Machine-learning estimates, not calculations

Crystal  Symmetry  Case  Functional  Remark  Result
β-Ga2O3  C2/m  Si on O's site next to Te on O's site  ML-DFT-HSE06  shallow levels aren't counted  transition level ε(-1/-2) measured down from the CBM 0.33 eV
GaAs  -  complex of a vanadium interstitial defect and indium at the gallium position  estimated DFT-HSE06  shallow levels aren't counted  transition level ε(+1/0) measured down from the CBM 0.18 eV
polar orthorhombic HfO2  Pca2_1, No. 29  yttrium–beryllium defect pair (Y_{Hf}–Be_{Hf})  estimated DFT-HSE06  shallow levels aren't counted  transition level ε(+1/0) measured down from the CBM 5.31 eV
CaF2  Fm-3m, No. 225  zinc–arsenic defect pair (Zn_{Ca}–As_{F})  ML-predicted DFT-HSE06  shallow levels aren't counted  transition level ε(-1/-2) measured down from the CBM 3.6 eV
low quartz (SiO2)  -  sodium–vacancy defect pair (Na_{i}–V_{Si})  ML-DFT-HSE06  shallow levels aren't counted  transition level ε(+1/0) measured down from the CBM 5.64 eV
wurtzite GaN  P63mc  C on N's site next to Hf on Ga's site  surrogate DFT-HSE06  shallow levels aren't counted  transition level ε(+1/0) measured down from the CBM 2.88 eV
α-Al2O3  -  yttrium–tin defect pair (Y_{Al}–Sn_{Al})  ML-DFT-HSE06  shallow levels aren't counted  transition level ε(-2/-3) measured down from the CBM 0.01 eV
InGaZnO4  P2/m, No. 10  vacancy–sodium defect pair (V_{O}–Na_{Zn}), an ordered alloy  estimated DFT-HSE06  shallow levels aren't counted  transition level ε(+1/-1) measured down from the CBM 0.12 eV
HfZrO4  Pc, No. 7  lanthanum–calcium defect pair (La_{Zr}–Ca_{Zr}), an ordered alloy  estimated DFT-HSE06  shallow levels aren't counted  transition level ε(+2/+1) measured down from the CBM 5.2 eV
monoclinic ZrO2  P21/c  B on Zr's site next to interstitial N  ML-estimated DFT-HSE06  shallow levels aren't counted  transition level ε(+2/+1) measured down from the CBM 3.52 eV
InP  -  hydrogen–tantalum defect pair (H_{i}–Ta_{In})  estimated DFT-HSE06  shallow levels aren't counted  transition level ε(+3/+1) measured down from the CBM 0.94 eV
2H-WS2  P6_3/mmc, No. 194  nickel–scandium defect pair (Ni_{i}–Sc_{W})  estimated DFT-HSE06  shallow levels aren't counted  transition level ε(0/-1) measured down from the CBM 1.37 eV
4H-SiC  P6_3mc, No. 186  germanium–bromine defect pair (Ge_{Si}–Br_{Si})  surrogate DFT-HSE06  shallow levels aren't counted  transition level ε(+2/+1) measured down from the CBM 2.09 eV